Compound	Symmetry	Case	Theory	Remark	Result
orthorhombic YV5Co3 intermetallic	Pmma, No. 51	-	ML-r2SCAN	-	free-carrier plasma frequency 2.22 eV
amorphous Se–S (82 at.% Se and 18 at.% S)	-	-	ML-r2SCAN with HSE06's shift	a learned potential made the glass; this method failed a lab check	estimated Tauc gap 1.57 eV
tetragonal CaAl2O4 (monocalcium aluminate)	I41/a, No. 88	(0 0 1)-oriented surface, from the bulk band edges	ML-HSE06	-	E_vac − E_VBM 7.55 eV
Hf3TaB4	Pm	neutral Ta vacancy, Ta-rich	ML-r2SCAN	-	defect formation energy 4.24 eV